Estimates, from a fitted model

Columns: ML-estimated shear modulus [GPa]; ML-estimated average volume per atom [Å³]; ML-estimated point of fusion [K]
H3NdO7PPr is 39.4 11.09 1200
B2GaMn2 is 94 9.61 1500
HCoF3 is 28.8 10.39 830
InK is 8.0 36.3 790
BaH4O6Se is 13.1 12.16 700
ZrC0.705Ge0.235 is 121 14.74 2800
Al2O18Sn3TeTi3 is 111 10.75 1700
HoAs2P is 41.3 20.5 1300